Surrogate-model predictions for real and hypothetical materials (not calculations):

When SrNb2O4 in Pbcm is calculated with ML-r2SCAN meta-GGA, the vibrational free energy (50 K) is 69 meV/atom.
When tellurium monoxide (TeO) in P1 is calculated with ML-r²SCAN+rVV10, the vibrational free energy (50 K) is 46 meV/atom.
We ran ML-r²SCAN+rVV10 on NiP4F12 in Fd-3m and found that its vibrational free energy (50 K) is 62 meV/atom.
When LaYCrNiRh in R3m is calculated with ML-r2SCAN meta-GGA, the vibrational free energy (50 K) is 23 meV/atom.